Predictions of a model fitted to DFT for materials that may not exist

Within ML-r2SCAN and r2SCAN+rVV10, RaLiScTeSe₂ in #63 is found to have an optical polarizability of 25.2 Å³ per formula unit.